| Compound | Symmetry | Case | Functional | Remark | Result |
|---|---|---|---|---|---|
| film of Ti₃Ir on amorphous HfO₂, with 4.5 O/nm² at the interface | - | - | ML-r2SCAN | a learned potential made the glass | unrelaxed work of separation 4.0 J/m² |
| Li₂ReBr₆ | C2/m, monoclinic | Br-on-Re antisite | ML-HSE06 | further charges may be stable | transition level above valence band (+1/0) 0.8 eV |
| P63/mmc V2AlC(0001) on I4/mcm Ba3TiS5(001) | - | - | ML-r²SCAN+rVV10 with HSE06 band edges | this method failed a lab check | electron barrier 0.4 eV |
| tetragonal NbAs(101)/cubic CdF₂(111) interface, coincidence cell 3 | - | - | ML-r²SCAN+rVV10 with HSE06 band edges | this method failed a lab check | electron barrier 0.2 eV |
| tetragonal InGaSb₂(100) [zincblende (110)] on orthorhombic Pt₂Ge₃(100) | - | - | ML-r²SCAN+rVV10 | this method failed a lab check | work of separation 1.6 J/m² |
| Bi₂ScYS₆ | R3, rhombohedral | - | ML-HSE06 | - | estimated band gap 2.6 eV |
| Fm-3m NaCl(100) on P-3m1 Sm2O2Se(01-11) | - | - | ML-r²SCAN+rVV10 with HSE06 band edges | 4f levels left out | valence offset (film less substrate) -2.9 eV |
| RbNaLi₁₂Ru₂O₁₆ | Pm, monoclinic | - | ML-r2SCAN | - | mean electron mass 9 electron masses |
| V impurity in Mo at T = 600 K | - | - | ML-r2SCAN | - | free energy of segregation to grain boundaries 0.0 eV |
| amorphous quicklime | - | - | ML-r²SCAN+rVV10 | a learned potential made the glass | formation energy -2.9 eV/atom |
| β-Ga2O3/β-Al1.5In0.5O3 on β-Al0.25In0.25Ga1.5O3(−201) | - | - | an ML model of a dielectric-dependent hybrid + SOC | this method failed a lab check | electron barrier from the first layer into the second 1.1 eV |
| interface between Cu(001) and InTaO₄(1̄11) (wolframite type) | - | - | ML-r²SCAN+rVV10 with HSE06 band edges | - | electron barrier 2.0 eV |
| MnFeCo₆ | Amm2, orthorhombic | (111) facet | ML-r2SCAN | - | surface energy 2.5 J/m² |
| amorphous Sb51Ga41Sn8 oxide | - | - | ML-r²SCAN+rVV10 | a learned potential made the glass | Young's modulus 104 GPa |
| YAg₃Ga | P2₁/m, monoclinic | (001) facet | ML-r2SCAN | - | work function 4.1 eV |
| film of Ga₃Ru on amorphous HfO₂, with 4.5 O/nm² at the interface | - | - | ML-r2SCAN | a learned potential made the glass | unrelaxed work of separation 2.6 J/m² |
| SrCa2O3 | P-3m1 | Pm on Ca's site | ML-r²SCAN with HSE06 band edges | further charges may be stable; 4f levels left out | transition level above valence band (+1/0) 5.0 eV |
| Ca₂Si | Pnma, orthorhombic | H at an interstitial site | ML-r²SCAN with HSE06 band edges | further charges may be stable | transition level above valence band (+1/0) 0.4 eV |
| junction between CaSnO₃ and KTaₓSb₁₋ₓO₃ (x = 0.25) on a (001) CaTiO₃ substrate | - | - | an ML model of a dielectric-dependent hybrid + SOC | this method failed a lab check | hole barrier from the first layer into the second 0.0 eV |
| amorphous CoFeNbTa (atomic ratio Co:Fe:Nb:Ta = 33:27:26:14) | - | - | ML-r2SCAN | a learned potential made the glass | density 10.1 g/cm³ |
| amorphous Zr₁₉.₈La₁₆.₂O₆₄ | - | - | ML-r2SCAN | a learned potential made the glass | static dielectric constant 25 |
| interface between CoAl(110) and GaPO₄(011̄2) (berlinite type) | - | - | ML-r²SCAN+rVV10 with HSE06 band edges | - | electron barrier 2.4 eV |
| YCu2 on SiGe(001) | - | - | ML-r²SCAN with HSE06 band edges | this method failed a lab check | electron barrier 0.3 eV |
| amorphous La₂₅.₁Si₈.₆Hf₃.₈O₆₂.₅ | - | - | ML-r²SCAN+rVV10 | a learned potential made the glass | formation energy -3.6 eV/atom |
| CaIn2SnO6 | R3 | Ca migration by the interstitial mechanism, charge: 2, path: the easiest | ML-HSE06 on a learned potential's paths | - | migration barrier 1.4 eV |
| amorphous Si41Se37Te22 | - | - | ML-r²SCAN+D3 | a learned potential made the glass | formation energy -0.2 eV/atom |
| CsAgTiO₃ | F4̄3m, cubic | - | ML-r2SCAN | - | electronic permittivity 3.8 |
| Pca21 ZrO2(100) on Ia-3 Lu2O3(100) | - | - | ML-r²SCAN+rVV10 | this method failed a lab check | work of separation 1.9 J/m² |
| interface between Fe(110) and ZrO₂(1̄11) (baddeleyite structure) | - | - | ML-r²SCAN+rVV10 with HSE06 band edges | - | electron barrier 1.5 eV |
| Ga4AlSb5 | R3m | - | ML-r2SCAN | - | mean lattice thermal conductivity with one isotope of each element at 300 K by the Boltzmann equation in r2SCAN 34 W/(m K) |
| C₁₃H₂₂SSi₂ | P1̄, triclinic | - | ML-HSE06 | - | electronic permittivity 2.7 |
| a-SiO₂/a-HfO₂ heterostructure with a ternary oxide interlayer of 50 cation% Ge and 50 cation% Li at a cation sheet density of 3.6×10¹⁴ cm⁻² | - | - | ML-r2SCAN | a learned potential made the glass; this method failed a lab check; the HfO2 is largely crystalline | threshold shift -0.55 V |